Every entry in this file is a machine-learned estimate of what the listed functional would return, not a calculated or measured result. Some random noise has been added.

If ML-estimated r²SCAN+rVV10 is used for W(110) on orthorhombic perovskite-type CaZrO<sub>3</sub>(001) with Si at a dose of 7.6e14 cm^-2 between them (remark: this method failed a lab check: a work of adhesion's change between two substrates), the resulting relaxed separation energy per unit area is about 1.83 J/m^2.
Evaluating the work of separation (relaxed separated slabs minus the joined interface, per unit area, with the impurity on its preferred side) for the Au(111)/Pd-terminated delafossite-type PdCoO<sub>2</sub>(0001) stack with 10.4 atoms/nm² of N between the layers (remark: not checked against measurements) with ML-estimated r2SCAN gives about 0.4 J/m^2.
The ML-estimated r²SCAN+rVV10 work of adhesion (energy per area to part the interface into relaxed surfaces, leaving the impurity where the energy is lower) for the Sb(0001)/Mo-terminated cubic perovskite-type SrMoO<sub>3</sub>(001) boundary decorated with 4.8e14 atoms/cm² of F (remark: this method has passed no lab check, and failed one on pairs that react) is about 0.3 J/m^2.
Property: work of separation (relaxed separated slabs minus the joined interface, per unit area, with the impurity on its preferred side); system: a film of Tl(0001) on rhombohedral MoB2-type MoB<sub>2</sub>(01-12) with F at 4.6 atoms per nm² at the interface (remark: not checked against measurements); ML-estimated r2SCAN value: about 0.7 J/m^2.
The ML-estimated r2SCAN number for the work of separation (relaxed, with the impurity staying on whichever surface gives the lower energy) of an overlayer of Fe(110) on MnP-type NiGe(210) with C at 3/4 monolayer coverage at the buried interface (remark: not checked against measurements) is about 1.9 J/m^2.
The entry for an overlayer of Au(111) on BaO-terminated cubic perovskite-type BaZrO<sub>3</sub>(001) with H at a coverage of 0.92 ML at the buried interface (remark: this method failed a lab check: a work of adhesion's change between two substrates) records the ML-estimated r²SCAN+rVV10 relaxed work of separation as about 0.8 J/m^2.
The table lists the ML-estimated r2SCAN impurity-modified work of separation for monoclinic tungsten trioxide-type WO<sub>3</sub>(001) covered first with an amount of S equivalent to 3/4 ML and then with Pt(001) (remark: not checked against measurements) as 0.0 J/m^2.
Next is a layer of Pd(111) on a substrate of ζ-Fe2N-type Mo<sub>2</sub>C(111) with 6.1 C atoms per square nanometre sandwiched between them (remark: not checked against measurements), where ML-estimated r2SCAN puts the relaxed interfacial work of separation at about 2.47 J/m^2.
For C49-type HfSi<sub>2</sub>(111) covered first with Zr at an areal density of 13.2 nm^-2 and then with Al(111) (remark: this method has passed no lab check, and failed one on pairs that react), ML-estimated r²SCAN+rVV10 gives the work of separation (relaxed separated slabs minus the joined interface, per unit area, with the impurity on its preferred side) as about 3.2 J/m^2.
What does ML-estimated r²SCAN+rVV10 give for the work of separation (relaxed separated slabs minus the joined interface, per unit area, with the impurity on its preferred side) of Al(111) deposited over B at a dose of 1.4e15 cm^-2 on CrB-type TaB(111) (remark: this method has passed no lab check, and failed one on pairs that react)? about 2.5 J/m^2.
The table lists the ML-estimated r²SCAN+rVV10 film-substrate work of separation (including relaxation, with the impurity remaining on the surface where it is more stable) for an overlayer of Na(110) on TiO2-terminated cubic perovskite-type SrTiO<sub>3</sub>(001) with 1.3e15 atoms/cm² of B at the buried interface (remark: this method failed a lab check: a work of adhesion's change between two substrates) as about 1.10 J/m^2.
The predicted work of separation (relaxed, with the impurity staying on whichever surface gives the lower energy) for a layer of Sc(0001) on a substrate of CrB-type VB(111) with 5.7 atoms of F per square nanometre sandwiched between them (remark: not checked against measurements), using ML-estimated r2SCAN, is about 2.5 J/m^2.
Applied to the W(110)/ZrO<sub>2</sub>(110) (polar orthorhombic hafnia type) junction incorporating 10.1 atoms/nm² of N (remark: this method failed a lab check: a work of adhesion's change between two substrates), ML-estimated r²SCAN+rVV10 gives the work of separation after relaxation as 1.4 J/m^2.
Question: For a film of Na(110) on B-terminated aluminium diboride-type ZrB<sub>2</sub>(0001) with Cl at a dose of 1.2e15 cm^-2 at the interface (remark: not checked against measurements), what is the relaxed work of separation (impurity left on the energetically preferred surface) in ML-estimated r2SCAN? Answer: about 1.4 J/m^2.
Applied to a film of Cu(111) on lithium niobate-type LiTaO<sub>3</sub>(10-10) with 6.4e14 atoms/cm² of H at the interface (remark: this method failed a lab check: a work of adhesion's change between two substrates), ML-estimated r²SCAN+rVV10 gives the work of separation (relaxed separated slabs minus the joined interface, per unit area, with the impurity on its preferred side) as 0.66 J/m^2.
Applied to a layer of Sn(100) on a substrate of caesium chloride-type RuSi(110) with Ti at 13.9 atoms per nm² sandwiched between them (remark: not checked against measurements), ML-estimated r2SCAN gives the relaxed work of separation (impurity left on the energetically preferred surface) as 2.56 J/m^2.
